Estimates for ideal, clean interfaces

Mg(0001)/CuS(0001) was studied in estimated r2SCAN+rVV10, where its work of separation equals 1.68 J m-2.
Within estimated r2SCAN+rVV10, TiIr3(100)/GaAs(100) (remark: this method failed a lab check: work of separation) is found to have a work of separation of 3.78 J m-2.
Within estimated r2SCAN+rVV10, Se(10-10)/CaCN2(11-20) is found to have a work of separation of 0.38 J m-2.
P63/mmc ZrNi3(0001) on P4/nmm BiOCl(001) was studied in estimated r2SCAN+rVV10 (remark: this method failed a lab check: work of separation), where its work of separation equals 0.79 J m-2.
CuAu(101) on GaPO4(01−12) (berlinite structure) was studied in estimated r2SCAN+rVV10 (remark: this method failed a lab check: a work of adhesion's change between two substrates), where its work of separation equals 0.84 J m-2.
Bi2Ir2O7(110)/YRh2(110) was studied in estimated r2SCAN+rVV10, where its work of separation equals 3.24 J m-2.
Within estimated r2SCAN+rVV10, SrMg(100)/Ir2P(100) is found to have a work of separation of 3.65 J m-2.
NiSi(111)/Cr(100) was studied in estimated r2SCAN+rVV10, where its work of separation equals 3.85 J m-2.
SrSn(001)/Cr5B3(112) was studied in estimated r2SCAN+rVV10, where its work of separation equals 2.21 J m-2.
Within estimated r2SCAN+rVV10, I-43m Pd16S7(110) on P63/mmc Li3As(0001) (remark: this method failed a lab check: work of separation) is found to have a work of separation of 1.77 J m-2.
CoGa(111)/InP(111)B was studied in estimated r2SCAN+rVV10 (remark: this method failed a lab check: work of separation), where its work of separation equals 3.11 J m-2.
Fd-3m LuRh2(111) on I4/mcm Ta2Si(112) was studied in estimated r2SCAN+rVV10, where its work of separation equals 5.62 J m-2.
Fm-3m MgO(100) on Pm-3m CsHgF3(100) was studied in estimated r2SCAN+rVV10, where its work of separation equals 1.03 J m-2.
YGe(111)/1T'-MoTe2(001) was studied in estimated r2SCAN+rVV10, where its work of separation equals 0.78 J m-2.
Within estimated r2SCAN+rVV10, Ag(111) on YSi(111) (CrB type) (remark: this method has passed no lab check, and failed one on pairs that react) is found to have a work of separation of 1.73 J m-2.
WP2(010)/PdHg(101) was studied in estimated r2SCAN+rVV10, where its work of separation equals 1.92 J m-2.